Approximate values: calculated results with some random noise added.

Entry for a HfO2(110) [Pca2_1]/Te(10-10) [P3_121] junction: approximate r2SCAN+rVV10 with HSE06 band edges valence-band edge of the film above that of the substrate = about -2.14 eV.
Approximate r2SCAN+rVV10 with HSE06 band edges valence-band edge of the film above that of the substrate for a 4H SiC(10-10)/RbHgF3(100) [Pm-3m] junction: 0.4 eV.
Evaluating the valence-band edge of the film above that of the substrate for a MgS(100) [Fm-3m]/Ba2NF(10-14) [R-3m] junction with approximate r2SCAN+rVV10 with HSE06 band edges gives about -2.22 eV.
We consider R3m InSe(0001) on P-3m1 MgBr2(0001), for which the approximate r2SCAN+rVV10 with HSE06 band edges valence-band edge of the film above that of the substrate is 2.42 eV.
The approximate r2SCAN+rVV10 with HSE06 band edges value of the valence-band edge of the film above that of the substrate for a BaTiO3(110) [P4mm]/Sb2S3(100) [Pnma] junction is about -1.51 eV.
Note on a BaI2(101) [Pnma]/Ge4As2Te7(0001) [R-3m] junction: valence-band edge of the film above that of the substrate with approximate r2SCAN+rVV10 with HSE06 band edges is about -1.5 eV.
The approximate r2SCAN+rVV10 with HSE06 band edges prediction for the valence-band edge of the film above that of the substrate of a RbHoS2(10-14) [R-3m]/CaB2O4(001) [Pbcn] junction (remark: 4f levels left out) is 2.6 eV.
For the valence-band edge of the film above that of the substrate for I-42m Cu2CdSnS4(001) on P4/nmm WO3(001), the approximate r2SCAN+rVV10 with HSE06 band edges value is about 1.87 eV.
The approximate r2SCAN+rVV10 with HSE06 band edges data give the valence-band edge of the film above that of the substrate for a Cu2ZnSnS4(100) [I-4]/BaO2(001) [I4/mmm] junction as -0.5 eV.
The approximate r2SCAN+rVV10 with HSE06 band edges functional places the valence-band edge of the film above that of the substrate for a SrCuAs(10-10) [P6_3/mmc]/GeO2(100) [P4_2/mnm] junction at 4.26 eV.
Method: approximate r2SCAN+rVV10 with HSE06 band edges; property: valence-band edge of the film above that of the substrate; structure: an InGaP2(100) [P-4m2] [zincblende (110)]/InGaO3(11-20) [P6_3/mmc] junction; value: 2.88 eV.
